Estimated by a model fitted to DFT

estimated DFT-HSE06 run on quartz (SiO₂) in P3₂21, defect pair of an interstitial Na atom and an interstitial vanadium atom finished: pair binding energy (energy cost of separating the pair) for neutral defects = 2.62 eV
ML-predicted DFT-HSE06 run on rutile TiO2 in P42/mnm, Zr on Ti's site next to interstitial Cu finished: pair binding energy (energy cost of separating the pair) for Fermi level at the host's own trapped hole's level = 0.05 eV